Estimated by a model fitted to DFT

ML-estimated HSE06 predicts that the vacancy-Li pair (V_O–Li_i) in rutile (titanium dioxide) (remark: shallow levels aren't counted) has a (3+/+) CTL above the VBM of 3.03 eV.